a-Ta₂₇.₁Al₂O₇₀.₈; ML-r2SCAN+rVV10 (remark: a learned potential made the glass); average cation coordination number: 5.50
a-Ti₂₀.₈Ta₁₀.₇O₆₈.₅; ML-r2SCAN+rVV10 (remark: a learned potential made the glass); average cation coordination number: 5.63